Estimates, from a fitted model

For each compound: ML-estimated formation enthalpy [eV per atom]; ML-estimated room-temperature thermal conductivity [W/(m K)]; ML-estimated bulk modulus [GPa]; ML-estimated highest optical phonon frequency [cm-1]; ML-estimated Debye temperature [kelvins]
Li8GeS6 = -1.33 3.0 38.9 475 423
Y3Pt2 = -1.04 3.8 88 174 176
Rh₂LiP (#225) = -0.77 24 167 445 373
Mn₁.₃Ru₁.₇ = -0.07 18 200 275 426
Mn₂TiS₄ = -1.21 1.6 61 366 351
Hg₂Rb₂Se₃O₁₂ = -1.00 1.0 33.8 920 205
Mo₂BiAgO₈ = -1.63 1.1 84 902 288
Sn₃Mn = -0.06 10 57 177 233
Sb₃Se₄ (#166) = -0.23 3.0 44.1 199 192
CrNa₄O₅ = -1.90 2.6 38.1 829 375
FeTb₃O₃F₆ = -3.75 2.5 114 669 372
Cs₂RuCl₆ (cesium hexachlororuthenate(IV)) = -1.54 0.73 11.8 353 133
PbTi₃ = -0.23 5.9 105 248 248
Mo₃Fe₄GdO₁₅ = -2.06 2.2 100 898 386
V₆Co₇ = -0.17 23 204 294 432
AsO (arsenic monoxide) = -1.04 3.7 15.5 715 219
HfCu = -0.19 29 123 162 253
Sn₁₂H₂O₂₅ = -1.87 12 188 1205 498
Cd₄ZrSi₃ = -0.18 20 83 330 308
Sn0.54Pb2.46O4 = -1.30 1.2 48.7 627 207
InKO₂ = -1.87 5.9 98 485 415
CsAuCl₄ (cesium tetrachloroaurate) = -1.09 0.69 12.1 375 111
BiLa₃ = -0.67 6.2 40.5 117 166
BiPd₄Sr = -0.55 19 102 198 205
PtNa (#227) = -0.27 61 86 242 245
Fe₂SrCl₈ = -1.52 1.2 19.7 364 191
Ge5Pd6 = -0.48 16 142 251 276
ReCs₂I₆ = -0.88 0.55 11.8 189 96.5
Mo₂Sr₅F₁₈ = -3.58 1.4 53 603 325
Ti6Sn2MoC5 = -0.76 23 181 700 561
Al₃Zr₅ = -0.47 7.8 102 371 354
AgBi₂ = 0.04 14 56 121 131